## Ni₉Zn₄Y₂O₂₄ (space group R3)
ML-r²SCAN+U shifted to the HSE06 gap results
direct absorption edge (α = 1 μm⁻¹): 2.08 eV